Estimated by a model fitted to DFT

estimated r2SCAN+rVV10 predicts that Y(0001) on KCl(001) (rock salt structure) (remark: this method failed a lab check: a work of adhesion's change between two substrates) has an interface separation energy of 0.45 J m-2.
estimated r2SCAN+rVV10 gives tetragonal CuMnAs(001)/cubic Si(100) (remark: this method failed a lab check: work of separation) a work of separation per unit area of 3.51 J m-2.